Surrogate-model predictions

{"compound": "I4/mcm TiSb2(110) on Fm-3m NdS(100)", "method": "surrogate r2SCAN+rVV10", "work of separation [J/m²]": 1.25}
{"compound": "R-3m PtCoO2(0001) on Fm-3m NdSb(100)", "method": "surrogate r2SCAN+rVV10", "work of separation [J/m²]": 3.76}
{"compound": "cubic Cr3Si (110) grown on cubic SnF3 (110)", "method": "surrogate r2SCAN+rVV10", "remark": "this method failed a lab check: work of separation", "work of separation [J/m²]": 2.75}
{"compound": "trigonal BaMg2Sb2 (0001) grown on orthorhombic RuGa2 (001)", "method": "surrogate r2SCAN+rVV10", "work of separation [J/m²]": 1.64}
{"compound": "orthorhombic Cu3Al (001) grown on cubic NdMg2 (111)", "method": "surrogate r2SCAN+rVV10", "work of separation [J/m²]": 2.41}
{"compound": "hexagonal ZrB2 (10-11) grown on cubic TiTc (110)", "method": "surrogate r2SCAN+rVV10", "work of separation [J/m²]": 4.64}
{"compound": "cubic Pd3Sn (110) grown on cubic Ac (111)", "method": "surrogate r2SCAN+rVV10", "work of separation [J/m²]": 3.38}
{"compound": "orthorhombic Ir2Si (001) grown on trigonal IrGe4 (0001)", "method": "surrogate r2SCAN+rVV10", "work of separation [J/m²]": 3.3}
{"compound": "orthorhombic PdGe (111) grown on GaSe (0001) (P63/mmc)", "method": "surrogate r2SCAN+rVV10", "remark": "this method failed a lab check: work of separation", "work of separation [J/m²]": 0.65}
{"compound": "La(001) on NiSi(111) (MnP structure)", "method": "surrogate r2SCAN+rVV10", "remark": "this method has passed no lab check, and failed one on pairs that react", "work of separation [J/m²]": 2.92}
{"compound": "rhombohedral Ni3S2 (01-12) grown on cubic GaAs (110)", "method": "surrogate r2SCAN+rVV10", "remark": "this method failed a lab check: work of separation", "work of separation [J/m²]": 1.58}
{"compound": "cubic Rh (100) grown on orthorhombic InSbS3 (001)", "method": "surrogate r2SCAN+rVV10", "remark": "this method failed a lab check: work of separation", "work of separation [J/m²]": 2.4}